Predictions of a model fitted to DFT.

Ga₀.₄₃₇₅Al₀.₅₆₂₅Sb/AlSb, strained to InAs (110) by ML-HSE06 + spin-orbit coupling (remark: this method failed a lab check) -> hole barrier from the first layer into the second 0.19 eV